Estimated by a model fitted to DFT

o-hafnia (Pca2₁, orthorhombic), substitutional tungsten impurity at the hafnium site complexed with a vanadium interstitial defect by ML-HSE (remark: shallow levels aren't counted) → acceptor level (0/-1) above E_v 4.45 eV
β-Ga2O3 (C2/m), Ca on Ga's site next to Sb on Ga's site by ML-HSE (remark: shallow levels aren't counted) → transition level (+1/-1) above E_v 3.78 eV